{"compound": "BaMg2Sb2(0001) (P-3m1)/MgF2(101) (P42/mnm) heterojunction, fit 2", "method": "ML-r2SCAN+rVV10 with HSE06 band edges", "valence offset (film less substrate) [eV]": 6.57}
{"compound": "Pm-3m BaSnO3(100) on Aem2 Bi2TeO5(100)", "method": "ML-r2SCAN+rVV10 with HSE06 band edges", "valence offset (film less substrate) [eV]": -0.74}